Learned estimates of DFT results for materials that may not exist (not calculations)

With ML-DFT-HSE06, we obtain for AgF$_5$Fr in Immm, No. 71 a high-frequency dielectric constant of 5.52.

With ML-DFT-r2SCAN, we obtain for V2SiO3 in P1 an ε$_∞$ (r2SCAN) of 12.4.